Neural-network predictions for known or invented materials (not calculations):

ML-r²SCAN run on Cs2HNbO4·2H2O in P21/c (remark: without LO-TO splitting) finished: highest optical phonon frequency at Γ = 3476 cm-1
ML-r²SCAN+rVV10 run on bilayer TaMnTe3 (remark: this method failed a lab check) finished: separation work = 0.327 J m⁻²